Task: estimate the ML-r²SCAN result for scandium rhodium antimonide (Sc$_{8}$RhSb$_{2}$) (Immm, orthorhombic).
Answer: ħω_p 2.0 eV

Task: estimate the ML-r²SCAN+rVV10 result for amorphous Ni47Al29Y24 oxynitride with 29% N (remark: a learned potential made the glass).
Answer: formation energy -2.2 eV/atom

Q: What does ML-r²SCAN with HSE06 band edges give for ErPt3 on ZnSe(001) (remark: this method failed a lab check; 4f levels left out)?
A: The n-type Schottky barrier height is 1.0 eV.

Task: estimate the ML-DD-RSH-CAM result for Ag on Mg's site in Cu2MgSiSe4 (Pmn21) (remark: further charges may be stable).
Answer: (0/-) thermodynamic transition level above the valence band edge 0.5 eV

Task: estimate the ML-r²SCAN+rVV10 with HSE06 band edges result for the Mo(110)/1L BiOCl junction (remark: this method failed a lab check).
Answer: n-type Schottky barrier height -0.4 eV

Q: What does ML-r²SCAN give for AcN (Pm-3m)?
A: The intrinsic resistivity at 300 K is 81 micro-ohm cm.

Task: estimate the ML-r²SCAN result for amorphous W-Ni (31 at.% Ni, balance W) (remark: a learned potential made the glass).
Answer: formation energy 0.3 eV/atom

Task: estimate the ML-r²SCAN+rVV10 result for the Co(0001)/Pt$_{2}$Si(101) (ThH2 structure) interface (remark: this method failed a lab check).
Answer: ideal work of separation (W$_{sep}$) 3.2 J m-2

Q: What does ML-r²SCAN give for Rh$_{2}$(SO$_{3}$)$_{3}$ (P6$_{3}$/m, hexagonal) (remark: without LO-TO splitting)?
A: The highest optical phonon frequency at Γ is 1112 cm⁻¹.

Q: What does ML-r²SCAN give for the Hf$_{2}$Ga$_{3}$/c-BN(110) metal-semiconductor junction?
A: The specific interfacial energy is 3.1 J m-2.

Task: estimate the ML-r²SCAN result for the a-SiO$_{2}$/a-HfO$_{2}$ interface with Bi–W oxide interlayer (cation ratio 50:50) (remark: a learned potential made the glass; this method failed a lab check; the HfO2 is largely crystalline).
Answer: threshold-voltage change (ΔV$_{TH}$) -0.48 V

Q: What does ML-r²SCAN give for a single zinc impurity atom in hafnium metal (P4$_{1}$32, cubic)?
A: The solution energy relative to the elemental solute is 0.0 eV.

Q: What does ML-r²SCAN give for titanium diboride (P6$_{2}$22, hexagonal)?
A: The intrinsic resistivity at 300 K is 9 micro-ohm cm.

Task: estimate the ML-r²SCAN result for VFe$_{2}$Ni$_{5}$Rh$_{2}$ intermetallic (P4/mmm, tetragonal).
Answer: heat of formation -0.1 eV/atom

Task: estimate the ML-r²SCAN+U result for Be3Mn4Si3O12Se (P-43n).
Answer: shear modulus of elasticity 47 GPa

Q: What does ML-r²SCAN+rVV10 give for a Zr$_{3}$Te(110) [I$\bar{4}$]/ThNiSn(110) [F$\bar{4}$3m] junction (remark: this method failed a lab check)?
A: The separation work is 3.0 J m-2.

Q: What does ML-r²SCAN give for largely disordered RhTi on amorphous SiO2 (remark: a learned potential made the glass)?
A: The unrelaxed work of separation is 2.9 J m-2.

Task: estimate the ML-r²SCAN result for Mo3Ru on amorphous Al2O3 with 2 O/nm² between them (remark: a learned potential made the glass).
Answer: unrelaxed work of separation 2.3 J m-2

Task: estimate the ML-r²SCAN result for amorphous Ag-Te-Ge (16 at.% Te and 11 at.% Ge, balance Ag) (remark: a learned potential made the glass).
Answer: static relative permittivity 21

Task: estimate the ML-HSE06 + spin-orbit coupling result for the Zn$_{0.6875}$Cd$_{0.3125}$Te/AlSb interface, (110) orientation, at the in-plane lattice constant of GaAs$_{0.1}$Sb$_{0.9}$ (remark: this method failed a lab check).
Answer: valence-band edge of Zn$_{0.6875}$Cd$_{0.3125}$Te above that of AlSb -0.4 eV

Q: What does ML-BEEF-vdW, on RPBE's structures give for a (0001) slab of Hf$_{2}$SeGa (P6$_{3}$/mmc, hexagonal)?
A: The E$_{ads}$(O) from BEEF-vdW is -3.2 eV.

Q: What does ML-r²SCAN+rVV10 give for amorphous Ta64Ni25Nb6P5 oxide (remark: a learned potential made the glass)?
A: The dens. is 6.9 g/cm^3.

Task: estimate the ML-r²SCAN result for the MgIn/6H-SiC(000$\bar{1}$) metal-semiconductor junction.
Answer: specific interfacial energy 1.5 J m-2

Task: estimate the ML-r²SCAN with HSE06's shift result for amorphous Sn-Zn-Al-Ga-O (cation ratio Sn:Zn:Al:Ga = 76:14:5:5) (remark: a learned potential made the glass; this method failed a lab check).
Answer: estimated optical band gap (Tauc) 2.3 eV

Task: estimate the ML-r²SCAN result for amorphous Co-Fe-B (24 at.% Fe and 15 at.% B, balance Co) (remark: a learned potential made the glass).
Answer: dens. 8.2 g/cm^3

Task: estimate the ML-r²SCAN+U result for ordered BaTi$_{0.75}$Zr$_{0.25}$S$_{3}$ (R$\bar{3}$m, rhombohedral) (300 K).
Answer: lattice thermal conductivity κ$_{pure}$ of isotopically pure material 1.3 W/(m K)

Task: estimate the ML-r²SCAN on a learned potential's paths result for Si hopping between interstitial positions in Ca$_{4}$Si$_{4}$NiIr (P2/c, monoclinic) (path: the easiest).
Answer: E$_{m}$ 0.8 eV

Q: What does ML-r²SCAN+rVV10 give for SiHgTe$_{6}$ (C2/m, monoclinic)?
A: The estimated VBM–CBM gap is 0.3 eV.

Q: What does ML-r²SCAN+rVV10 give for Cr2NiTe16Pd3 (P2/m)?
A: The incompressibility is 48 GPa.

Q: What does ML-r²SCAN give for Rh/Zr site exchange in zirconium rhodium carbide (Zr$_{3}$Rh$_{4}$C$_{6}$) (R$\bar{3}$m, rhombohedral) (charge: 0)?
A: The formation energy of a close antisite pair is 2.8 eV.

Q: What does ML-r²SCAN+rVV10 with HSE06 band edges give for I4/mcm Ir3Si(101) on Pnma CaTiO3(001) (remark: this method failed a lab check)?
A: The n-type Schottky barrier height is 0.5 eV.

Task: estimate the ML-r²SCAN+rVV10 with HSE06 band edges result for WC(11$\bar{2}$0) [P$\bar{6}$m2] on top of HfS$_{3}$(001) [P2$_{1}$/m] (remark: this method failed a lab check).
Answer: n-type Schottky barrier height 0.2 eV